Ru3IrCo3Sc6O26 (space group Pmm2, #25) by ML-r2SCAN+U → elastic shear modulus 90 GPa
Ta3Nb3C2N5 (space group C2/m) by ML-r2SCAN, quasi-harmonic to first order → αV/3 at room temperature (r2SCAN) 5.9 ×10⁻⁶ K⁻¹
TiZn2 on top of GaN(10-10) by ML-r2SCAN with HSE06 band edges (remark: this method failed a lab check) → Schottky barrier Φn 0.61 eV
Pt3Fe (space group Pm-3m, #221) by ML-DFT-r2SCAN → intrinsic resistivity at 300 K 12.9 μΩ cm
indium tantalate (InTaO4) (space group P2/c, #13), V_In migration, ion charge: 3, path: the easiest by ML-r2SCAN on a learned potential's paths → Em 2.39 eV
(100) PtTiGe surface (space group F-43m, #216), from the bulk band edges by ML-DFT-r2SCAN → ionization energy 4.83 eV
(12-32) MnMg2BiO6 surface (space group R3, #146) by ML-DFT-r2SCAN → ionization energy 5.50 eV
GaAs1−xSbx (x = 0.875)/Al0.3125Ga0.6875As0.1875Sb0.8125 heterostructure, strained to InP (001) by ML-HSE06+SOC (remark: this method failed a lab check) → Ec(second layer) - Ec(first layer) 0.17 eV
Al3Ca3SbSi2O14 (space group P321, #150), interstitial Cu (Cu_i) by an ML model of the study of a defect (r2SCAN, against HSE06's band edges) (remark: further charges may be stable) → defect formation energy (DFE) with EF at the center of the band gap, under defect-favoring growth conditions 2.17 eV
79Ta2O5–21Y2O3 glass (mol%) by ML-r2SCAN with HSE06's shift (remark: a learned potential made the glass; this method failed a lab check) → estimated Tauc gap 4.75 eV
Lu4Ge5Bi6Te20 (space group I4_1/acd, #142) by ML-DFT-HSE06 → estimated band gap 0.82 eV
Sb51Ge5Se44 glass by an ML model of a learned potential → density ρ 5.44 g/cm3
(010) KCO2(SO4)·H2O surface (space group P2_1/c, #14) by ML-DFT-r2SCAN → surface energy γ 0.19 J/m²
66.4Nb2O5–23SiO2–6.2Ta2O5–4.4Y2O3 glass (mol%) by ML-r2SCAN+rVV10 (remark: a learned potential made the glass) → elastic modulus 67 GPa
(110) Zn3SrO4 surface (space group Pm-3n, #223) by ML-r2SCAN+U → ionization energy 5.21 eV
Be5Cu9AgSi5Te20 (space group I-4, #82), interstitial Ga (Ga_i) by an ML model of the study of a defect (r2SCAN+rVV10, against HSE06's band edges) (remark: further charges may be stable) → defect formation energy (DFE) with EF at the center of the band gap, under defect-favoring growth conditions 2.58 eV